Surrogate-model predictions for possibly hypothetical materials (not first-principles results).

ML-r2SCAN run on LiLaNiSn (F-43m, no. 216) finished: maximum sphere-projected spin moment = 0.38 μ_B